1. Sr2AuZn2P3 in P63/mmc, hexagonal: ML-DD-r2SCANH with spin-orbit coupling predicted bandgap 0.52 eV
2. 65MgO–22.7Al2O3–12.3TiO2 glass (mol%): ML-r2SCAN+rVV10 (remark: a learned potential made the glass) density 3.10 g/cm3
3. amorphous Y47Te34Zr15Lu4 oxide: ML-r2SCAN with HSE06's shift (remark: a learned potential made the glass; this method failed a lab check) predicted Tauc gap 3.98 eV
4. In0.25Ga0.75As/In0.6875Al0.3125As on InAs0.3125P0.6875(110): ML-HSE06 with spin–orbit coupling (remark: this method failed a lab check) valence-band edge of In0.25Ga0.75As above that of In0.6875Al0.3125As 0.26 eV
5. TiSb2 on an O-terminated diamond(110) substrate: ML-r2SCAN with HSE06 band edges (remark: this method failed a lab check) n-type Schottky barrier height 3.10 eV
6. amorphous Mg52Ti28Si20 oxide: ML-HSE06 hybrid DFT (remark: a learned potential made the glass) predicted electronic gap counting tail states 4.52 eV
7. 61.2Nb2O5–27.6TiO2–11.2Ta2O5 glass (mol%): ML-r2SCAN with HSE06's shift (remark: a learned potential made the glass; this method failed a lab check) predicted Tauc gap 4.15 eV
8. Ti67N33 glass: ML-r2SCAN meta-GGA (remark: a learned potential made the glass; the modulus is about 15% above a fully relaxed glass's) E 194 GPa
9. ordered HgSe0.875S0.125 in P-43m, cubic: ML-r2SCAN+rVV10 modulus of rigidity 12.6 GPa
10. Sc4Pt3Hf in P4/mmm, tetragonal, (001) surface: ML-r2SCAN meta-GGA work function Φ 3.94 eV
11. ScAcBeS4 in Imma, orthorhombic: ML-r2SCAN meta-GGA predicted bandgap 1.08 eV
12. MnSbO4 in I41md, tetragonal: ML-r2SCAN+U and HSE06 ε_inf 4.68
13. Ca3Cr3N5 in P-1, triclinic, (1-20) surface: ML-DFT (PBEsol) surface energy σ 1.15 J/m²
14. ordered Mg0.125Zn0.875O in Cm, monoclinic, Li incorporated on the Mg sublattice: ML-r2SCAN with HSE06 band edges (remark: further charges may be stable) (0/-1) defect level above the top of the valence band 0.56 eV
15. Rb2EuPHNO4 in P2/m: ML-r2SCAN meta-GGA modulus of rigidity 25.4 GPa
16. CaZn11Ti24O60 in Imm2, orthorhombic: ML-PBE0 ε_inf 4.52